Estimated by a model fitted to DFT

Q: What does surrogate r2SCAN+rVV10 give for the Pnnm PtGe2(010)/P63mc MoN(11-20) interface?
A: The work per unit area to separate the interface into two free surfaces is 2.4 J m⁻².

Task: estimate the surrogate r2SCAN+rVV10 result for the Fm-3m TaN(100)/I4/mcm Co2B(101) interface.
Answer: work per unit area to separate the interface into two free surfaces 3.4 J m⁻²

Q: What does surrogate r2SCAN+rVV10 give for the P63/mmc PdTe(10-10)/Cmcm Zr3AlN(001) interface?
A: The work per unit area to separate the interface into two free surfaces is 2.5 J m⁻².

Q: What does surrogate r2SCAN+rVV10 give for I4/mmm Ca4P2O(001) on I-4 BAsO4(100)?
A: The work per unit area to separate the interface into two free surfaces is 1.2 J m⁻².

Q: What does surrogate r2SCAN+rVV10 give for the Pa-3 PdSb2(111)/Fm-3m Rb2S(111) interface (remark: this method failed a lab check: work of separation)?
A: The work per unit area to separate the interface into two free surfaces is 0.6 J m⁻².

Q: What does surrogate r2SCAN+rVV10 give for the P63/mmc Ti2GaN(10-10)/Fm-3m LaN(100) interface (remark: this method failed a lab check: work of separation)?
A: The work per unit area to separate the interface into two free surfaces is 1.1 J m⁻².

Q: What does surrogate r2SCAN+rVV10 give for the I4/mcm Zr2Ni(211)/Fm-3m Ag(111) interface?
A: The work per unit area to separate the interface into two free surfaces is 2.7 J m⁻².

Q: What does surrogate r2SCAN+rVV10 give for the Fm-3m TaN(100)/Pmn21 Te2SO7(010) interface (remark: this method failed a lab check: work of separation)?
A: The work per unit area to separate the interface into two free surfaces is 1 J m⁻².

Task: estimate the surrogate r2SCAN+rVV10 result for P4/mmm MnIr(101) on Fm-3m Co2MnGa(111).
Answer: work per unit area to separate the interface into two free surfaces 4.4 J m⁻²

Q: What does surrogate r2SCAN+rVV10 give for Zn(0001) in contact with Ta2C(0001) (anti-CdI2 type) (remark: this method has passed no lab check, and failed one on pairs that react)?
A: The reversible work per unit area to separate the interface into two free surfaces is 3.4 J m⁻².

Q: What does surrogate r2SCAN+rVV10 give for the Pm-3m TbMg(100)/Fm-3m LaS(100) interface?
A: The work per unit area to separate the interface into two free surfaces is 1.3 J m⁻².

Q: What does surrogate r2SCAN+rVV10 give for the Ia-3 Ho2O3(100)/Fm-3m BaS(100) interface?
A: The work per unit area to separate the interface into two free surfaces is 0.8 J m⁻².

Q: What does surrogate r2SCAN+rVV10 give for the Pm-3m ErMg(100)/Cmcm ScGe(111) interface?
A: The work per unit area to separate the interface into two free surfaces is 2.2 J m⁻².

Task: estimate the surrogate r2SCAN+rVV10 result for the Fm-3m Pd(100)/P-3m1 NiTe2(0001) interface.
Answer: work per unit area to separate the interface into two free surfaces 2.4 J m⁻²

Task: estimate the surrogate r2SCAN+rVV10 result for the Pnma Pt2Ge3(001)/P-3m1 MgI2(0001) interface (remark: this method failed a lab check: work of separation).
Answer: work per unit area to separate the interface into two free surfaces 0.3 J m⁻²

Task: estimate the surrogate r2SCAN+rVV10 result for the P4/mmm BaNb7O9(001)/I41/amd YSi2(001) interface.
Answer: work per unit area to separate the interface into two free surfaces 1 J m⁻²

Task: estimate the surrogate r2SCAN+rVV10 result for the Im-3m W(100)/Pm-3m K3OI(110) interface (remark: this method failed a lab check: work of separation).
Answer: work per unit area to separate the interface into two free surfaces 0.4 J m⁻²

Task: estimate the surrogate r2SCAN+rVV10 result for the Pnma GdGaO3(001)/R-3c InF3(01-12) interface.
Answer: work per unit area to separate the interface into two free surfaces 2.1 J m⁻²

Q: What does surrogate r2SCAN+rVV10 give for the Fm-3m CaS(100)/Pm-3m SrZrO3(110) interface?
A: The work per unit area to separate the interface into two free surfaces is 0.8 J m⁻².

Task: estimate the surrogate r2SCAN+rVV10 result for the P4/nmm HfSiS(001)/P4132 Nb3Al2C(100) interface.
Answer: work per unit area to separate the interface into two free surfaces 1.7 J m⁻²

Q: What does surrogate r2SCAN+rVV10 give for Pm-3m HoRh(111) on R-3 ZnGeO3(0001) (remark: this method failed a lab check: work of separation)?
A: The work per unit area to separate the interface into two free surfaces is 2.9 J m⁻².

Task: estimate the surrogate r2SCAN+rVV10 result for Fm-3m ThN(100) on P4/mmm MnPd(101).
Answer: work per unit area to separate the interface into two free surfaces 2.4 J m⁻²

Q: What does surrogate r2SCAN+rVV10 give for Pt(001) in contact with TaN(001) (rock salt structure) (remark: this method has passed no lab check, and failed one on pairs that react)?
A: The reversible work per unit area to separate the interface into two free surfaces is 4.5 J m⁻².

Task: estimate the surrogate r2SCAN+rVV10 result for the P63mc BeO(11-20)/R-3m KLaTe2(01-12) interface.
Answer: work per unit area to separate the interface into two free surfaces 0.3 J m⁻²